Task: estimate the ML-r2SCAN+rVV10 with HSE06 band edges result for an iron-on-indium substitution in ordered In0.875Al0.125P (F-43m) (in the growth that favours it most) (remark: further charges may be stable).
Answer: formation energy (EF = Eg/2) 1.48 eV

Q: What does ML-r2SCAN+rVV10 with HSE06 band edges give for a samarium-on-magnesium substitution in Mg2Cd2O3Se (C2) (in the growth that favours it most) (remark: further charges may be stable)?
A: The formation energy (EF = Eg/2) is 0.18 eV.

Q: What does ML-r2SCAN with HSE06 band edges give for a palladium-on-silver substitution in silver aluminum oxide (P31m) (in the growth that favours it most) (remark: further charges may be stable)?
A: The formation energy (EF = Eg/2) is 1.62 eV.

Q: What does ML-r2SCAN+rVV10 with HSE06 band edges give for a ruthenium-on-aluminum substitution in Rb3Al2As3 (P21/m) (in the growth that favours it most) (remark: further charges may be stable)?
A: The formation energy (EF = Eg/2) is 1.78 eV.

Q: What does ML-r2SCAN with HSE06 band edges give for a fluorine-on-oxygen substitution in monoclinic bismuth scandate (in the growth that favours it most) (remark: further charges may be stable)?
A: The formation energy (EF = Eg/2) is -0.12 eV.

Q: What does an ML model of the study of a defect (r2SCAN, against HSE06's band edges) give for a germanium-on-silicon substitution in SiN2 (Pa-3) (remark: further charges may be stable)?
A: The defect formation energy (DFE) with EF at the center of the band gap, under defect-favoring growth conditions is 0.36 eV.

Q: What does an ML model of the study of a defect (r2SCAN+rVV10, against HSE06's band edges) give for a bismuth-on-selenium substitution in ordered Hg0.25Zn0.75Se (Pmn21) (remark: further charges may be stable)?
A: The defect formation energy (DFE) with EF at the center of the band gap, under defect-favoring growth conditions is 2.53 eV.

Q: What does an ML model of the study of a defect (r2SCAN+rVV10, against HSE06's band edges) give for the manganese interstitial in ordered Mg0.2Hg0.8Te (I-4m2) (remark: further charges may be stable)?
A: The defect formation energy (DFE) with EF at the center of the band gap, under defect-favoring growth conditions is 0.41 eV.

Task: estimate the ML model of the study of a defect (r2SCAN, against HSE06's band edges) result for interstitial Au in Ca4Ga3Al5O16 (P2) (remark: further charges may be stable).
Answer: defect formation energy (DFE) with EF at the center of the band gap, under defect-favoring growth conditions 3.63 eV

Task: estimate the ML-r2SCAN with HSE06 band edges result for the selenium vacancy in olivine-type Mg2GeSe4 (in the growth that favours it most) (remark: further charges may be stable).
Answer: formation energy (EF = Eg/2) 1.48 eV

Task: estimate the ML-r2SCAN with HSE06 band edges result for the lutetium vacancy in Lu2Pd2O5 (P42/m) (in the growth that favours it most) (remark: further charges may be stable).
Answer: formation energy (EF = Eg/2) 2.15 eV

Task: estimate the ML-r2SCAN with HSE06 band edges result for a nitrogen-on-phosphorus substitution in BaCa4P8 (C2/m) (in the growth that favours it most) (remark: further charges may be stable).
Answer: formation energy (EF = Eg/2) 1.43 eV

Q: What does an ML model of the study of a defect (r2SCAN, against HSE06's band edges) give for a silicon-on-gallium substitution in ordered Ga0.25Al0.75N (Pm) (remark: further charges may be stable)?
A: The defect formation energy (DFE) with EF at the center of the band gap, under defect-favoring growth conditions is -0.31 eV.

Task: estimate the ML-r2SCAN with HSE06 band edges result for the carbon self-interstitial in CaAl2C2 (P-3m1) (in the growth that favours it most) (remark: further charges may be stable).
Answer: formation energy (EF = Eg/2) 3.62 eV

Q: What does ML-r2SCAN with HSE06 band edges give for a fluorine-on-oxygen substitution in strontium zinc oxide (Pnma) (in the growth that favours it most) (remark: further charges may be stable)?
A: The formation energy (EF = Eg/2) is 0.09 eV.

Q: What does ML-r2SCAN with HSE06 band edges give for the nitrogen vacancy in La(CN2)Br (P21/m) (in the growth that favours it most) (remark: further charges may be stable)?
A: The formation energy (EF = Eg/2) is 0.81 eV.